Calculated results with some random noise added

Q: What does approximate HSE06 give for Ta on the Zr sublattice adjacent to the Hf_Zr substitutional defect in monoclinic ZrO2?
A: The binding energy (positive if they attract) (between neutral defects) is -0.37 eV.

Q: What does approximate HSE06 give for a complex of C in place of one O atom and a C atom occupying an O site in monoclinic HfO2 (remark: a level of C_O–C_O may be missing)?
A: The binding energy (positive if they attract) (C_O(0) + C_O(+1) → C_O–C_O(+1)) is 5.82 eV.

Task: estimate the approximate HSE06 result for a Zr_Al substitution beside carbon at an aluminum site in alpha-Al2O3 (R-3c) (remark: C_Al–Zr_Al(0) has rearranged away from the named sites).
Answer: neutral-state association energy 3.63 eV

Q: What does approximate HSE06 give for the W_Hf-O_i pair in HfZrO4 (Pc) (an ordered alloy) (remark: the host may rearrange around O_i(+2))?
A: The binding energy evaluated at the host's own trapped hole's level is -1.18 eV.